# Properties predicted by machine learning for materials that may not exist (not calculations)

With ML-HSE06 + SOC, we obtain for the interface of gallium arsenide with Al₀.₃₁₂₅Ga₀.₆₈₇₅As₀.₀₆₂₅P₀.₉₃₇₅ on a (001) InP substrate (remark: this method failed a lab check) a valence band offset of the first layer with respect to the second layer of 0.36 eV.

With ML-r2SCAN+rVV10, we obtain for the (001) surface of Zn4Sn2TeP4Se (space group Cmce) an ionization potential (IP) of 5.34 eV.

With ML-r2SCAN+rVV10, we obtain for amorphous Si80La11Al9 oxynitride with 60% N (remark: a learned potential made the glass) a volumetric mass density of 3.40 g/cm³.

Calculations on the (102̄) facet of C₁₄Sr₁₀Li₂O₆ (space group P2₁/c) (from the bulk band edges) with ML-r2SCAN+rVV10 yield an ionization potential (IP) of 2.76 eV.